All values below are estimates from a machine-learned model of what the named method would give, not calculations or measurements. Some random noise has been added.

With the ML-estimated r²SCAN functional, the interfacial work of separation (both surfaces relaxed, impurity retained by the one that binds it more strongly) for Tl(0001) deposited over 6.9 fluorine atoms per square nanometre on PtCoO2(11-20) (remark: not checked against measurements) works out to 1.5 J/m^2.
Evaluating the relaxed work of separation (cost per unit area of detaching the film, with the impurity on the more favourable face) for the W(110)/TiC(110) boundary decorated with carbon impurities at 1.1e15 cm⁻² (remark: not checked against measurements) with ML-estimated r²SCAN gives about 3.8 J/m^2.
According to ML-estimated r2SCAN+rVV10, the relaxed adhesion energy (work per area to split the interface, minimized over which surface keeps the impurity) for CuAu(101) bonded to ZnF2(110) with zirconium at 11.3 atoms per nm² in between (remark: this method failed a lab check: a work of adhesion's change between two substrates) equals about 2.3 J/m^2.
The ML-estimated r2SCAN+rVV10 functional places the work of separation after relaxation for Ni(111) deposited over a sheet density of 2.9e14 oxygen atoms per cm² on TaN-terminated ε-TaN-type TaN(11-21) (remark: this method has passed no lab check, and failed one on pairs that react) at 2.5 J/m^2.
